Machine-learning estimates, not calculations

| compound | symmetry | case | theory | migration barrier [eV] |
|---|---|---|---|---|
| lanthanum aluminate | R-3c, #167 | Cr hopping between interstitial positions, rhombohedral, q = +2 | estimated HSE | 1.65 |